Similarly, the ML-estimated tensile modulus of Ti0.82W0.18C is 462 GPa.